Calculated results with some random noise added

Compound  Symmetry  Case  Method  Remark  Result
alpha-quartz SiO2  P3221  Mg on Si's site next to a vacancy of O  approximate hybrid DFT (HSE06)  -  binding energy Eb for Fermi level at the conduction band minimum (energy released on pairing) 0.36 eV
InP  -  tin-vacancy pair (Sn_In–V_In)  approximate hybrid DFT (HSE06)  Sn_In–v_In(+1) can rearrange into a lower defect; Sn_In–v_In can rearrange into a lower defect; v_In(0) can rearrange into a lower defect; the host may rearrange around v_In(0); v_In can rearrange into a lower defect  binding energy Eb for Fermi level at the valence band maximum (energy released on pairing) 0.28 eV
AlAs  -  oxygen-vacancy pair (O_As–V_Al)  approximate hybrid DFT (HSE06)  v_Al can rearrange into a lower defect  binding energy Eb for O_As⁺ + V_Al³⁻ → (O_As–V_Al)²⁻ (energy released on pairing) 2.66 eV
GaAs  -  tellurium-hydrogen pair (Te_As–H_i)  approximate hybrid DFT (HSE06)  -  binding energy Eb for Te_As⁺ + H_i⁺ → (Te_As–H_i)²⁺ (energy released on pairing) -0.57 eV
4H-SiC  P63mc  Mg on Si's site next to Mg on Si's site  approximate hybrid DFT (HSE06)  Mg_Si–Mg_Si can rearrange into a lower defect  binding energy Eb for Mg_Si⁰ + Mg_Si⁺ → (Mg_Si–Mg_Si)⁺ (energy released on pairing) 0.1 eV
monoclinic HfO2  No. 14  titanium-hydrogen pair (Ti_Hf–H_i)  approximate hybrid DFT (HSE06)  -  binding energy Eb for Ti_Hf⁻ + H_i⁻ → (Ti_Hf–H_i)²⁻ (energy released on pairing) -0.49 eV
Si  -  arsenic-nickel pair (As_Si–Ni_i)  approximate hybrid DFT (HSE06)  -  binding energy Eb for Fermi level in the middle of the gap (energy released on pairing) -0.27 eV
GaN  -  scandium-fluorine pair (Sc_Ga–F_i)  approximate hybrid DFT (HSE06)  Sc_Ga–F_i can rearrange into a lower defect; F_i can rearrange into a lower defect  binding energy Eb for neutral defects (energy released on pairing) 0.63 eV
zircon-type HfSiO4  -  lanthanum-phosphorus pair (La_Hf–P_Si)  approximate hybrid DFT (HSE06)  La_Hf–P_Si(-4) has rearranged away from the named sites; some electrons of La_Hf–P_Si(-4) may be the host's own; La_Hf–P_Si(-4) may not be converged; some electrons of P_Si(-3) may be the host's own  binding energy Eb for La_Hf⁻ + P_Si³⁻ → (La_Hf–P_Si)⁴⁻ (energy released on pairing) -0.45 eV
cubic Y2O3  -  nitrogen-vacancy pair (N_O–V_O)  approximate hybrid DFT (HSE06)  -  binding energy Eb for N_O⁰ + V_O²⁺ → (N_O–V_O)²⁺ (energy released on pairing) 0.19 eV
AlN  -  gallium-lithium pair (Ga_Al–Li_Al)  approximate hybrid DFT (HSE06)  -  binding energy Eb for neutral defects (energy released on pairing) -0.32 eV
InGaZnO4  No. 10  tungsten-oxygen pair (W_In–O_i), ordered arrangement of the alloy atoms  approximate hybrid DFT (HSE06)  W_In(+3) may not be converged  binding energy Eb for Fermi level at the valence band maximum (energy released on pairing) -0.46 eV
hexagonal La2O3  P-3m1  Zr on La's site next to interstitial O  approximate hybrid DFT (HSE06)  -  binding energy Eb for Zr_La⁺ + O_i⁰ → (Zr_La–O_i)⁺ (energy released on pairing) 0.13 eV
monoclinic Ga2O3  -  fluorine-tin pair (F_O–Sn_Ga)  approximate hybrid DFT (HSE06)  -  binding energy Eb for F_O⁺ + Sn_Ga⁺ + 2 e⁻ → (F_O–Sn_Ga)⁰ (energy released on pairing) 0.4 eV
theta-Al2O3  -  fluorine-vacancy pair (F_O–V_Al)  approximate hybrid DFT (HSE06)  -  binding energy Eb for neutral defects (energy released on pairing) 6.75 eV
bixbyite Sc2O3  -  aluminum-hydrogen pair (Al_Sc–H_i)  approximate hybrid DFT (HSE06)  -  binding energy Eb for Al_Sc⁰ + H_i⁺ → (Al_Sc–H_i)⁺ (energy released on pairing) 0.14 eV